CuGaSe₂(101) (I4̄2d) on Mg₃BN₃(101̄0) (P6₃/mmc)
functional: ML-r²SCAN+rVV10 with HSE06 band edges
valence band offset of CuGaSe₂ with respect to Mg₃BN₃: 0.25 eV

Ta₃N₅(001) (Cmcm) on RbAgO(100) (I4/mmm)
functional: ML-r²SCAN+rVV10 with HSE06 band edges
valence band offset of Ta₃N₅ with respect to RbAgO: 1.22 eV

P63mc ZnO(11-20) on I4/mmm Ba2HfS4(110)
functional: ML-r²SCAN+rVV10 with HSE06 band edges
valence band offset of ZnO with respect to Ba₂HfS₄: -1.08 eV

LaAlO₃(110) (Pm3̄m) on CsCl(110) (Pm3̄m)
functional: ML-r²SCAN+rVV10 with HSE06 band edges
valence band offset of LaAlO₃ with respect to CsCl: 0.92 eV